GaPdMgLa (space group R3m) was studied in ML-r²SCAN, where its rigidity modulus equals 24.5 GPa.
Al15Ga4Zn (space group P4/mmm) was studied in ML-r²SCAN, where its rigidity modulus equals 27.3 GPa.
Y4GaHfS4 (space group I4/m) was studied in ML-PBEsol, where its rigidity modulus equals 56 GPa.
Mg3Sr2O5 (space group Pmmn) was studied in ML-r²SCAN, where its rigidity modulus equals 70 GPa.